Estimates, from a fitted model

Each compound, then its ML-estimated thermal conductivity [W/(m K)]
Ge2 Mn3 Se6 | 2.7
Br3 Sb1 Se24 | 0.70
Ca<sub>0.2</sub>Sn<sub>0.8</sub>F<sub>2</sub> | 0.9
Sm2SiSO4 | 2.2
Ba1 Be1 F6 Li2 | 1.9
C1 Cl1 Gd2 | 9
Na6Ca3Mg6Sb6P2 | 1.8
K1 O1 S1 Y1 (space group P4/nmm, No. 129) | 4.1
Eu3 Nb1 O7 | 1.5
Mg<sub>2</sub>Si<sub>0.06</sub>Ge<sub>0.94</sub> (space group Fm-3m, No. 225) | 4.6
B3 Ca4 Eu1 S10 | 1.6
Fe4 Nd1 O12 | 3.4
Rb<sub>1.57</sub>Fe<sub>1.66</sub>Ti<sub>6.43</sub>O<sub>16</sub> | 2.3
Ge1 Li1 Nd1 | 2.4
S4 Sb1 Sc6 | 6.6
LaSb<sub>0.98</sub>P<sub>0.02</sub>Se<sub>2</sub>O | 1.4
Sm<sub>0.6</sub>Lu<sub>1.4</sub>Si<sub>2</sub>O<sub>7</sub> | 3.6
Ba<sub>0.46</sub>Sr<sub>0.54</sub>F<sub>2</sub> | 3.5
Fe0.96Os0.04Se2 | 4.9
RbCsBr2 | 0.9
Nd<sub>0.05</sub>Yb<sub>0.95</sub>VO<sub>4</sub> | 4.0
Pt9 S16 Si2 Tl6 | 1.2
Pb<sub>0.2</sub>Ba<sub>0.8</sub>Se | 1.0
La1 N2 Tl1 | 5.7